## C₈H₆O₂CuN₂ (space group P-1)
ML-HSE06 results
estimated energy gap: 3.32 eV